| Crystal | Space group | Theory | LSPR quality factor −ε′/ε″ (λ = 633 nm) |
|---|---|---|---|
| Sc2Zr4C3S3 | C2/c, no. 15 | ML-r²SCAN | 0.00 |
| CuRhIr | I4mm, no. 107 | ML-r²SCAN | 0.70 |